Estimated by a model fitted to DFT

ZB InP, nearest-neighbour configuration of Sb at a site normally held by In and substitutional Be on the In site; estimated HSE06; binding energy of the complex formed via Be_In(-1) + Sb_In(+2) → Be_In–Sb_In(+1): 0.57 eV
baddeleyite (ZrO2), Mn_i interstitial beside S at an O site; ML-HSE06 (remark: shallow levels aren't counted); transition level above valence band (+1/0): 3.6 eV
3C-SiC, nearest-neighbor pair of an O atom occupying a Si site and B at a C site; estimated HSE06; fixed-charge binding energy (q = -1): 1.54 eV
hexagonal GaN, nearest-neighbor pair of chlorine substituting for nitrogen and boron replacing a gallium atom; estimated HSE06 (remark: shallow levels aren't counted); ε(+2/0) above the valence band maximum: 2.94 eV
monoclinic HfO2 in P21/c, B at a site normally held by Hf directly beside a single Al atom replacing Hf; estimated HSE06 (remark: shallow levels aren't counted); +2/+1 thermodynamic level (from VBM): 0.54 eV
Si-I, complex of H at an interstitial site and one Co atom in an interstitial position at nearest-neighbour separation; ML-HSE06; Fermi-level-dependent binding energy at the valence band's top: -0.2 eV
β-Ga2O3 in C2/m, Cu replacing a Ga atom next to a F interstitial; surrogate HSE06 (remark: shallow levels aren't counted); depth of the +2/+1 level below the CBM: 3.94 eV
wurtzite AlN in P63mc, one Si atom in place of a host Al atom immediately neighbouring As on the N sublattice; ML-predicted HSE06; charge-conserving binding energy for As_N(+2) + Si_Al(+1) → As_N–Si_Al(+3): -0.85 eV
wurtzite ZnO, vacancy on the zinc site beside scandium substituting for zinc; ML-HSE06; binding energy of the pair in charge state -1: 1.15 eV
rutile SnO2 in P42/mnm, As on O's site next to Ga on Sn's site; surrogate HSE06 (remark: shallow levels aren't counted); E(+4/+2) − E_VBM: 1.4 eV
diamond, complex of an interstitial C atom and the Se-on-C substitution at nearest-neighbour separation; estimated HSE06 (remark: shallow levels aren't counted); transition level above valence band (0/-1): 4.59 eV
SiGe, ordered as zinc blende (the real alloy is random), C atom at an interstitial site beside a B atom occupying a Si site; surrogate HSE06; binding energy (positive if they attract) (Fermi level at the conduction band's bottom): 0.49 eV
α-quartz SiO2 in P3221, nearest-neighbor pair of a beryllium interstitial and a V_O vacancy; estimated HSE06; binding energy (positive if they attract) (Fermi level at the valence band's top): -2.5 eV
α-Al2O3, carbon on the oxygen site paired with a Cu_i interstitial; ML-predicted HSE06; defect-pair binding energy for C_O(+2) + Cu_i(+1) → C_O–Cu_i(+3): 0.5 eV
HfSiO4 in I41/amd, vacancy-mediated I diffusion, zircon-type, on O's site, paired with a vacancy of O, charge +1; ML-estimated HSE06; migration barrier: 4.48 eV
germanium, In_Ge substitution next to an extra, interstitial N atom; ML-estimated HSE06; pair binding energy for a Fermi level at the valence band's top: 0.75 eV
A-type La2O3, N at an interstitial site next to Cl on the O sublattice; ML-estimated HSE06; energy released by the reaction Cl_O(+1) + N_i(-1) → Cl_O–N_i(0): 0.3 eV
2H-WSe2 in P63/mmc, Sn on W's site next to interstitial Ni; ML-estimated HSE06; binding energy (positive if they attract) (Sn_W(-2) + Ni_i(+1) → Sn_W–Ni_i(-1)): 1.01 eV
InGaZnO4 in P2/m, complex of the Li_Zn substitutional defect and the Y_In substitutional defect at nearest-neighbour separation, an ordered alloy; estimated HSE06 (remark: shallow levels aren't counted); transition level above valence band (+1/0): 0.25 eV
zinc-blende GaAs, complex of Ag replacing a Ga atom and a C_As substitution; ML-predicted HSE06; energy lowering upon pairing, Ag_Ga(0) + C_As(-1) → Ag_Ga–C_As(-1): -0.01 eV